# Predictions of a model fitted to DFT (not calculations)

orthorhombic Rb₂S₅(001)/hexagonal GaS(0001) by ML-r²SCAN+rVV10 with HSE06 band edges => valence band discontinuity ΔE_v (positive if higher in Rb₂S₅) 0.8 eV
(Zr₀.₈₃Hf₀.₁₃Si₀.₀₄)O₂ glass by ML-r²SCAN+rVV10 (remark: a learned potential made the glass) => formation energy per atom (E_form) -3.7 eV/atom
Eu4H4BrClF2 (P1) by ML-HSE06 hybrid DFT => predicted energy band gap 2.1 eV
Na₂Ba₂S₃ (sodium barium sulfide) (I2₁3) by ML-HSE06 hybrid DFT => predicted energy band gap 3.6 eV
Cs₄Ti₃SiB₄O₁₆ (I4̄2m), Cs on the B site by ML-DD-RSH-CAM (remark: further charges may be stable) => donor level (0/1+) above E_v 2.7 eV
(11̄1) Rb₇ThV₇Co₈Cl₄₈ surface (P1) by ML-r²SCAN+U+rVV10 => γ_surf 0.3 J/m^2
(0001) intermetallic TiRhGa surface (P6₃/mmc) by ML-r2SCAN meta-GGA => workfunction 3.6 eV
AgMgZnIrSe4 (P-1) by ML-r²SCAN+rVV10 => bulk modulus B_0 75 GPa